Estimates from a network trained on simulations for real and hypothetical materials.

Formula	Symmetry	Functional	Bulk resistivity at room temperature [μΩ-cm]
ZrSnBi	P4/nmm	ML-PBEsol + SOC	29.3